# ML estimates for known or invented materials

ML-r²SCAN+U run on VNb₅Sr₂O₁₆ [P1] finished: mean linear CTE at 300 K = 6.7 10⁻⁶/K